Approximate values: calculated results with some random noise added.

For the Sb-on-As substitutional defect at the interface of Al0.5Ga0.5As on (001)-oriented GaAs (1.56 x 10^14 cm^-2), the energy difference ΔE (As site in the bulk-like region of GaAs minus main interfacial site) at the approximate r²SCAN level of theory is 0.01 eV.
[approximate r²SCAN] The substitutional dopant energy in the sixth germanium atomic layer from the interface, referenced to the primary interface site for Al in place of Ge or Si at the interface of Si0.5Ge0.5 on Ge(001) (1.55×10¹⁴ per cm²) (remark: the alloy is an ordered stand-in) is -0.05 eV.
Here the ΔE vs. main interface site (Ga site, GaN atomic layer 1) for Zn substituting for Al or Ga at the AlN/GaN(0001) interface (2.85 x 10^14 cm^-2) is given by approximate r²SCAN as about 0.03 eV.
For Sn substituting for Al, Ga or In at the In0.5Al0.5P/In0.5Ga0.5P(001) interface (1.55 x 10^14 cm^-2), the approximate r²SCAN energy difference ΔE (Al site in the bulk-like region of In0.5Al0.5P minus main interfacial site) is about 0.07 eV.
Approximate r²SCAN puts the energy difference ΔE (In site in the bulk-like region of In0.5Ga0.5As minus main interfacial site) for Fe in place of Al, Ga or In at the interface of In0.5Al0.5As on In0.5Ga0.5As(001) (1.44×10¹⁴ per cm²) at 0.08 eV.
This section concerns Fe in place of Al or Ga at the interface of AlAs on GaAs(001) (1.56×10¹⁴ per cm²), whose ΔE vs. main interface site (Al site, AlAs atomic layer 1) in approximate r²SCAN is about 0.0 eV.
For reference, the approximate HSE06 ΔE vs. main interface site (As site, In0.5Ga0.5As atomic layer 1) for the Se-on-As substitutional defect at the interface of In0.5Al0.5As on (001)-oriented In0.5Ga0.5As (1.44 x 10^14 cm^-2) is 0.1 eV.
Question: For Bi substituting for As or P at the In0.5Ga0.5P/GaAs(001) interface (1.56 x 10^14 cm^-2), what is the energy to move the dopant from the main interface site to the As site in the third atomic layer of GaAs in approximate HSE06? Answer: about 0.0 eV.
For Si0.75Ge0.25 on (110) Si with S substitution for either Ge or Si at the interface (1.19 x 10^14 cm^-2) (remark: the alloy is an ordered stand-in), the approximate r²SCAN energy difference ΔE (Ge site in the bulk-like region of Si0.75Ge0.25 minus main interfacial site) is -0.09 eV.
The energy change on moving the impurity from the main interface site to a substitutional site in the third atomic layer of Si that approximate r²SCAN assigns to Si0.75Ge0.25 on (110) Si with B substitution for either Ge or Si at the interface (1.19 x 10^14 cm^-2) (remark: the alloy is an ordered stand-in) is 0.1 eV.
Here the ΔE vs. main interface site (N site, GaN atomic layer 4) for the Sb-on-N substitutional defect at the interface of AlN on (0001)-oriented GaN (2.85 x 10^14 cm^-2) is given by approximate r²SCAN as about 0.01 eV.
Going by approximate r²SCAN, the solute energy relative to the main interface site (substituted for Si, second atomic layer on the Si0.5Ge0.5 side) for Si0.5Ge0.5 on (110) Si with Mg substitution for either Ge or Si at the interface (1.19 x 10^14 cm^-2) (remark: another sort of site lies lower; the alloy is an ordered stand-in) should be about 0.02 eV.
Question: For Cd substituting for Ga or In at the In0.25Ga0.75N/GaN(0001) interface (2.85 x 10^14 cm^-2) (remark: a nearly equal site gives another shift), what is the solute energy relative to the main interface site (substituted for In, second atomic layer on the In0.25Ga0.75N side) in approximate HSE06? Answer: about -0.01 eV.
